Surrogate-model predictions

| Crystal | Functional | Remark | Work per unit area to separate the interface into two free surfaces [J/m2] |
|---|---|---|---|
| TiC(100)/Xe(111) | estimated r2SCAN+rVV10 | this method failed a lab check: work of separation | 0.18 |
| CaGeN2(001)/CaWO4(001) | estimated r2SCAN+rVV10 | - | 1.93 |
| NbIr3(110)/α-W(110) | estimated r2SCAN+rVV10 | - | 5.95 |
| FeSi(110)/K2Se(110) | estimated r2SCAN+rVV10 | - | 0.87 |
| MoC(10-10)/YPt3(110) | estimated r2SCAN+rVV10 | - | 4.6 |
| Mg(0001)/BaGeF6(11-20) | estimated r2SCAN+rVV10 | this method failed a lab check: work of separation | 0.41 |
| Mo3Ga(110)/Zr5Si3(10-10) | estimated r2SCAN+rVV10 | - | 4.59 |
| CeO2(111)/Y2Ti2O7(110) | estimated r2SCAN+rVV10 | - | 0.92 |